Machine-learning estimates, not calculations

Crystal & Symmetry & System & Theory & Result \\
\hline
monoclinic HfO2 & P21/c & P_O-F_i pair & estimated HSE06 & binding energy, neutral complex from neutral partners 3.09 eV \\
α-Al2O3 & - & Sn on Al's site next to interstitial O & surrogate HSE06 & binding energy (positive if they attract) (between neutral defects) 2.04 eV \\
diamond cubic Si & Fd-3m & single F interstitial and one Cr atom in an interstitial position on neighbouring sites & ML-predicted HSE06 & Fermi-level-dependent binding energy at mid-gap 0.59 eV \\
4H-SiC & - & Sn in place of one C atom paired with a Li_i interstitial & ML-HSE06 & fixed-charge binding energy (q = +1) 0.53 eV \\